Estimated by a model fitted to DFT

Compound & Theory & Remark & Ideal work of separation (W_sep) [J/m^2] \\
\hline
Pm-3m RuAl(110) on R32 Ni3Se2(01-12) & ML-r2SCAN+rVV10 & - & 2.46 \\
Fd-3m YRh2(100) on F-43m CdS(100) & ML-r2SCAN+rVV10 & this method failed a lab check: work of separation & 2.19 \\
cubic YNi2(111)/hexagonal WC(10-11) & ML-r2SCAN+rVV10 & - & 3.54 \\
hexagonal Ru(10-10)/orthorhombic BaAg2(121) & ML-r2SCAN+rVV10 & - & 2.53 \\
cubic Nb3Al2C(100)/cubic NbN(100) & ML-r2SCAN+rVV10 & - & 3.58 \\
rhombohedral Zr3O(0001)/monoclinic NbAs2(001) & ML-r2SCAN+rVV10 & - & 3.7 \\
orthorhombic Pd2B(110)/tetragonal TaO2(100) & ML-r2SCAN+rVV10 & - & 0.95 \\
cubic DyH2(111)/SnSe(100) (Pnma) & ML-r2SCAN+rVV10 & this method failed a lab check: work of separation & 0.81 \\
Pm-3m MgAu(100) on Pm-3n Nb3Ge(100) & ML-r2SCAN+rVV10 & - & 3.04 \\
P63/mmc Ru(0001) on Pm-3m ThRh3(110) & ML-r2SCAN+rVV10 & - & 4.43 \\
trigonal IrGe4(10-10)/tetragonal Rb2HgO2(101) & ML-r2SCAN+rVV10 & this method failed a lab check: work of separation & 1.21 \\
tetragonal PrSF(001)/orthorhombic La2TiO5(100) & ML-r2SCAN+rVV10 & - & 1.31 \\
orthorhombic Pd2B(010)/cubic NiSi2(110) & ML-r2SCAN+rVV10 & - & 2.31 \\
trigonal CaZn2P2(0001)/cubic HfO2(111) & ML-r2SCAN+rVV10 & - & 0.53 \\
cubic Ti3AlC(100)/monoclinic Al2O3(100) & ML-r2SCAN+rVV10 & this method failed a lab check: work of separation & 2.16 \\
Fm-3m NdSe(100) on Pm-3m HfIr3(100) & ML-r2SCAN+rVV10 & - & 3.1 \\